Estimates for ideal, clean interfaces

According to surrogate r2SCAN+rVV10, Cr₃C (010) deposited on LiO (0001) (remark: this method failed a lab check: work of separation) has a W_sep of 4.4 J/m2.
According to surrogate r2SCAN+rVV10, HfB₂ (101̄1) deposited on CuCl (110) (remark: this method failed a lab check: work of separation) has a W_sep of 1.7 J/m2.
According to surrogate r2SCAN+rVV10, V₂B₃ (111) deposited on MnSb (101̄1) has a W_sep of 2.7 J/m2.
According to surrogate r2SCAN+rVV10, P63/mcm Y5Ge3(10-10) on P4/mmm CuAu(110) has a W_sep of 2.9 J/m2.